- GaYbO3 (No. 42): ML-DFT-r2SCAN c-axis hole effective mass 5.8 m_e
- Sc4O6H2S (No. 166): ML-DFT-r2SCAN c-axis hole effective mass 16.6 m_e
- ordered Rb0.75Na0.25BaAs (No. 91): ML-r2SCAN+rVV10 c-axis hole effective mass 1.29 m_e
- C6H6MnN8O4 (No. 15): ML-r2SCAN+rVV10 c-axis hole effective mass 8.2 m_e
- ScCs3Br6 (No. 163): ML-r2SCAN+rVV10 c-axis hole effective mass 6.3 m_e
- MoW2S6 (No. 63): ML-DFT-r2SCAN c-axis hole effective mass 0.80 m_e
- Rb4Li2Ag4I5Cl5 (I4/m): ML-r2SCAN+rVV10 c-axis hole effective mass 2.44 m_e
- SnZnTl2S4 (No. 121): ML-r2SCAN+rVV10 c-axis hole effective mass 2.33 m_e